Neural-network predictions (not simulated directly).

ML-r2SCAN+rVV10 with HSE06 band edges run on Pb (111)/CdF2 (111) (fluorite type) finished: electron injection barrier = 0.22 eV
ML-r2SCAN+rVV10 with HSE06 band edges run on Ir(001) on C(001) (diamond structure) finished: electron injection barrier = 4.47 eV
ML-r2SCAN+rVV10 with HSE06 band edges run on Ni (111)/MgTiO3 (10−14) (ilmenite type) finished: electron injection barrier = 1.27 eV
ML-r2SCAN+rVV10 with HSE06 band edges run on Ir (111)/PbF2 (111) (fluorite type) finished: electron injection barrier = 2.92 eV
ML-r2SCAN+rVV10 with HSE06 band edges run on Ba (110)/Ga2O3 (100) (β-gallia structure) finished: electron injection barrier = -0.25 eV
ML-r2SCAN+rVV10 with HSE06 band edges run on Pt(111) on SrMoO4(001) (scheelite structure) finished: electron injection barrier = 1.65 eV
ML-r2SCAN+rVV10 with HSE06 band edges run on Co (0001)/ZrSiO4 (101) (zircon type) finished: electron injection barrier = 2.98 eV
ML-r2SCAN+rVV10 with HSE06 band edges run on Ni(111) on NaF(110) (rock salt structure) finished: electron injection barrier = 3.43 eV
ML-r2SCAN+rVV10 with HSE06 band edges run on Hf (0001)/LiNbO3 (11−20) (lithium niobate type) finished: electron injection barrier = 0.67 eV
ML-r2SCAN+rVV10 with HSE06 band edges run on W (110)/Ga2O3 (11−20) (corundum structure) finished: electron injection barrier = 0.45 eV
ML-r2SCAN+rVV10 with HSE06 band edges run on Ag(111) on MgWO4(010) (wolframite structure) finished: electron injection barrier = 0.97 eV
ML-r2SCAN+rVV10 with HSE06 band edges run on Ti (0001)/Li3PO4 (110) (lithiophosphate type) finished: electron injection barrier = 3.23 eV